InAsP (P content 43.75%)/In₀.₃₇₅Ga₀.₆₂₅As₀.₂₅P₀.₇₅ heterojunction grown on GaAs(001) by ML-HSE06+SOC (remark: this method failed a lab check) -> valence band step from In₀.₃₇₅Ga₀.₆₂₅As₀.₂₅P₀.₇₅ to InAs₀.₅₆₂₅P₀.₄₃₇₅ 0.41 eV
CdTe/Hg₀.₃₇₅Cd₀.₆₂₅Se₀.₅₆₂₅Te₀.₄₃₇₅ heterojunction grown on Zn₀.₁₈₇₅Cd₀.₈₁₂₅Te(001) by ML-HSE06+SOC (remark: this method failed a lab check) -> valence band step from Hg₀.₃₇₅Cd₀.₆₂₅Se₀.₅₆₂₅Te₀.₄₃₇₅ to CdTe 0.06 eV
antimony (R3̄m), isolated Ca solute atom by ML-r²SCAN+rVV10 -> enthalpy of solution from the pure element -1.09 eV
Ba2SbO4 (Cmce), (001) surface by ML-r2SCAN meta-GGA -> work function 2.35 eV
PtGe₂ deposited on β-Ga₂O₃(2̄01) by ML-r2SCAN meta-GGA -> interfacial energy per unit area (γ_int) 1.23 J m⁻²
LaY2Hf4N7 (P1), (01-1) surface by ML-r2SCAN meta-GGA -> γ_surf 1.29 J m⁻²
Sn(110) (I4₁/amd) deposited on Ga₂Te₅(121) (I4/m) by ML-r²SCAN+rVV10 with HSE06 band edges (remark: this method failed a lab check) -> Schottky barrier to the conduction band 0.75 eV
BaSrNiO₃ (Cmcm) by ML-r2SCAN meta-GGA -> electron effective mass 4.8 m₀